Estimates, from a fitted model

# ML-estimated point of fusion [K]; ML-estimated Debye temperature [kelvins]; ML-estimated polycrystalline Young's modulus [GPa]; ML-estimated formation enthalpy [eV/atom]; ML-estimated thermal conductivity [W/mK]
O$_8$W$_3$Zn$_2$ | 1635, 415, 202, -1.95, 4.80
PRh3 | 1676, 336, 211, -0.55, 15.7
Co4FeHo | 1576, 330, 143, -0.20, 18.1
Bi$_3$Rh | 836, 141, 63, -0.16, 6.2
Cl$_4$KLu | 958, 172, 22.1, -2.48, 1.45
BaCdSiS4 | 1387, 240, 47.5, -1.38, 1.03
BaGe$_4$N$_7$Yb | 2038, 479, 214, -0.70, 7.6
AgB$_2$Dy (R$\bar{3}$m, #166) | 1783, 388, 180, -0.44, 23.7
Se$_3$Tl$_2$ (Cc, #9) | 622, 123, 22.4, -0.24, 0.51
ordered SrHf$_{0.5}$Zr$_{0.5}$N$_2$ | 2395, 500, 269, -1.62, 4.46
Co8Lu26Sn9 | 1451, 213, 105, -0.58, 1.94
Al$_5$Ni | 1020, 489, 140, -0.28, 45.1
AlCr$_4$Se$_8$Tl | 1327, 235, 70, -0.76, 1.27
RbMnHO3 | 972, 298, 51, -1.72, 1.48
I$_7$La$_2$Tl | 847, 112, 21.5, -1.52, 0.381
B4CuDy2S10 | 1295, 348, 86, -1.07, 1.71